# Predictions of a model fitted to DFT for possibly hypothetical materials (not first-principles results)

When orthorhombic CdGa2SiN4 [Pmn2_1] is calculated with ML-r²SCAN, without spin-orbit coupling, averaged at 300 K, over all directions, the mean hole mass is 1.3 mₑ.
We ran ML-r²SCAN+rVV10 on orthorhombic Sc2AgInTe5 [Cmc2_1] and found that its hole mass is 0.6 m_e.
When monoclinic Lu2MgSbS2BrCl6 [C2/m] is calculated with ML-r²SCAN+rVV10, the hole mass is 2.1 m_e.
We ran ML-r2SCAN on Na2BeO2 [Ibam] and found that its hole mass is 3 m_e.
We ran ML-r²SCAN+rVV10 on orthorhombic C12H6N2O4Pb [Cmcm] and found that its hole mass is 3 m_e.
When hexagonal Y4FeOS6 [P6_3mc] is calculated with ML-r2SCAN, the hole mass is 10 m_e.
We ran ML-r²SCAN+rVV10 on triclinic O18H4F4N4S4 [P-1] and found that its hole mass is 21 m_e.
We ran ML-r²SCAN+rVV10 on Hf8H20N14Ni [P-1] and found that its hole mass is 2.8 m_e.